| Crystal | Symmetry | Case | Method | Remark | Result |
|---|---|---|---|---|---|
| La-Al-Si-O glass (cation ratio La:Al:Si = 69:19:12) | - | - | an ML model of a learned potential | - | density 5.32 g/cm³ |
| P42/mnm SnO2(101) on I41/amd HfSiO4(110) | - | - | ML-r2SCAN+rVV10 with HSE06 band edges | - | valence-band edge of the film above that of the substrate 0.46 eV |
| Ti$_{12}$Al$_4$Mo$_3$C$_{18}$ | P6$_3$/mmc, #194 | - | ML-DFT (PBEsol) | - | G 191 GPa |
| Pb-Si-P-O glass (cation ratio Pb:Si:P = 68:19:13) | - | - | ML-r2SCAN+rVV10 | a learned potential made the glass | formation energy per atom (E$_{form}$) -1.91 eV/atom |
| ZrGeO$_4$(103)/rhombohedral GeTe(11$\bar{2}$0) heterostructure, coincidence cell 2 | - | - | ML-r2SCAN+rVV10 with HSE06 band edges | - | valence-band edge of the film above that of the substrate -3.66 eV |
| gallium-silicon-antimony glass (37 at.% Ga, 48 at.% Si and 15 at.% Sb) | - | - | an ML model of a learned potential | - | density 4.43 g/cm³ |
| BaSr$_2$AlP$_3$ | Cmce, #64 | substitutional sulfur impurity at the phosphorus site | ML-r2SCAN with HSE06 band edges | further charges may be stable | (-1/0) CTL above the VBM 1.74 eV |
| Si-Y-Ta-O glass (cation ratio Si:Y:Ta = 56:33:11) | - | - | ML-DFT (r2SCAN) | a learned potential made the glass | estimated energy gap including band tails 4.26 eV |
| Ge$_4$Se$_9$ | Pca2$_1$, #29 | substitutional iodine impurity at the selenium site | ML-DD-RSH-CAM | further charges may be stable | (0/+1) CTL above the VBM 1.69 eV |
| zinc(II) sulfide (ZnS) | Fm$\bar{3}$m, #225 | (1 1 0)-oriented surface | ML-DFT (r2SCAN) | - | E$_{vac}$ − E$_{VBM}$ 5.71 eV |
| Pt3Tl on amorphous Al2O3 | - | - | ML-DFT (r2SCAN) | a learned potential made the glass | unrelaxed W$_{ad}$ 0.67 J m⁻² |
| CuBr(110)/MgTi$_2$O$_5$(001) heterostructure, coincidence cell 2 | - | - | ML-r2SCAN+rVV10 with HSE06 band edges | - | valence-band edge of the film above that of the substrate 2.30 eV |